Estimates, from a fitted model

compound | ML-estimated room-temperature thermal conductivity [W m⁻¹ K⁻¹]
Sb₂I₄O₁₃ is 2.6
Li₀.₀₀₅₅Cu₀.₅₄₄₅Ag₀.₄InTe₂ is 1.6
In₂Se₅ is 0.71
ErSr₄B₃O₁₀ is 1.6
CsLi₂As₇ is 1.1
Cu3SiS4 is 2.7
Zn₃SnI₈ is 0.59
CrGeSe₃ (R3̄) is 2.8
LuNbS₄ is 2.1
In2PbSe4 is 0.72
Pr₂Lu₆Fe₁₀O₂₇ is 3.9
Hf₅NiBi₃ is 9
Eu₃S₂ON is 2.2
Ca₃.₈Er₀.₂Bi₃ is 0.77
RhGeSe₃ is 4.7
Li₇TaS₆ is 1.6
La₀.₀₄Al₀.₉₆N (P6₃mc) is 21
Sc₀.₁₇Yb₁.₈₃Si₂O₇ is 4.3
AgK3Te2 is 1.1
Ba₀.₉₈Cu₀.₀₂CO₃ is 2.2
YNiS is 12
ReC₃.₂Ge₀.₈ClO₄ is 4.2
Tb₀.₉Dy₀.₁ScO₃ is 2.3
Ca0.99Mg0.01CO3 is 2.3